{"compound": "monolayer BiOCl in contact with Ca2N", "method": "ML-r2SCAN+rVV10 with HSE06 band edges", "remark": "this method failed a lab check", "n-SBH [eV]": -0.35}
{"compound": "bilayer GaGeTe", "method": "ML-r2SCAN+rVV10", "remark": "this method failed a lab check", "work of separation W_sep [J m-2]": 0.251}
{"compound": "Bi3SbS6", "space_group": "Pc", "method": "ML-r2SCAN+rVV10", "remark": "without LO-TO splitting", "highest phonon wavenumber at q = 0 (without LO–TO splitting) [cm⁻¹]": 310}
{"compound": "BaSc2Te4O12", "space_group": "P-1", "method": "ML-r2SCAN+rVV10", "estimated bandgap [eV]": 3.86}
{"compound": "amorphous 89.5HfO2-6.6Nb2O5-3.9Al2O3 (mol%)", "method": "ML-r2SCAN+rVV10", "remark": "a learned potential made the glass", "formation energy per atom (E_form) [eV per atom]": -3.59}
{"compound": "Ta4Zn3Cd3S16 (tantalum zinc cadmium sulfide)", "space_group": "P2/c", "system": "neutral S monovacancy (V_S), at the S-rich extreme", "method": "ML-DFT (r2SCAN)", "formation enthalpy [eV]": 1.85}
{"compound": "BaBi2O6 (barium bismuth oxide)", "space_group": "P-31m", "system": "Co at the Bi position (Co_Bi)", "method": "ML-r2SCAN with HSE06 band edges", "remark": "further charges may be stable", "(0/+) charge transition level above the VBM [eV]": 1.23}
{"compound": "Ta2Nb2AlFeC6", "space_group": "Pm-3m", "method": "ML-DFT (r2SCAN)", "estimated bandgap [eV]": 0.00}
{"compound": "HfGe2O6", "space_group": "C2/c", "system": "Nb at the Hf position (Nb_Hf)", "method": "ML-hybrid DFT (HSE06)", "remark": "further charges may be stable", "(0/+) charge transition level above the VBM [eV]": 3.98}
{"compound": "InAs1−xPx (x = 0.75)/AlAs1−xSbx (x = 0.3125) heterojunction, strained to Al0.0625Ga0.9375Sb (001)", "method": "ML-HSE06 + spin-orbit coupling", "remark": "this method failed a lab check", "hole barrier from InAs0.25P0.75 into AlAs0.6875Sb0.3125 [eV]": -0.19}
{"compound": "Hg4CuTe5 (mercury copper telluride)", "space_group": "R3m", "system": "one mercury and one copper atom with their lattice sites swapped, charge: 0", "method": "ML-r2SCAN+rVV10", "site-exchange energy for two neighboring atoms [eV]": -0.04}
{"compound": "Zn-Ir compound Zn3Ir", "space_group": "Pm-3m", "method": "ML-DFT (r2SCAN)", "average linear thermal expansion coefficient at 300 K [ppm/K]": 13.8}
{"compound": "ScLuAs2Se8(112) surface", "space_group": "C2/m", "method": "ML-DFT (r2SCAN)", "ionization energy [eV]": 5.82}
{"compound": "Fr3PuF7", "space_group": "Cm", "method": "ML-r2SCAN+U", "remark": "without LO-TO splitting", "highest phonon wavenumber at q = 0 (without LO–TO splitting) [cm⁻¹]": 469}
{"compound": "VW2S4 (vanadium tungsten sulfide)", "space_group": "C2/m", "method": "ML-hybrid DFT (HSE06)", "effective mass of electrons [mₑ]": 0.98}
{"compound": "Li-Au-Tl compound Li2AuTl", "space_group": "F-43m", "system": "(110) facet", "method": "ML-DFT (r2SCAN)", "WF [eV]": 3.84}
{"compound": "SrRu2Si2 (strontium ruthenium silicide)", "space_group": "P31m", "method": "ML-DFT (r2SCAN)", "formation energy per atom [eV per atom]": -0.63}
{"compound": "Na15SrO(SiN2)7(OH)", "space_group": "Cm", "method": "ML-r2SCAN+rVV10", "formation energy per atom [eV per atom]": -1.04}
{"compound": "MgLi2SiSe4", "space_group": "Pmn2_1", "system": "Se monovacancy (V_Se), at the allowed chemical potentials that minimize its formation energy", "method": "ML-r2SCAN with HSE06 band edges", "remark": "further charges may be stable", "formation energy with the Fermi level at midgap [eV]": 2.15}
{"compound": "amorphous As14Si10Se34S42", "method": "an ML model of a learned potential", "specific mass [g cm⁻³]": 2.95}
{"compound": "ErGa2 on diamond(110)", "method": "ML-DFT (r2SCAN)", "specific interfacial energy [J m-2]": 3.84}
{"compound": "Sr2NiO3 (strontium nickel oxide)", "space_group": "C2/m", "system": "(131) facet", "method": "ML-r2SCAN+U+rVV10", "ionization energy [eV]": 3.66}
{"compound": "YAl2BiO6 (yttrium aluminum bismuth oxide)", "space_group": "Ima2", "method": "ML-DFT (r2SCAN)", "valence-band hole effective mass [mₑ]": 2.01}
{"compound": "CdPd3O4 (cadmium palladium oxide)", "space_group": "Pm-3n", "method": "ML-DFT (r2SCAN)", "bulk modulus B [GPa]": 189}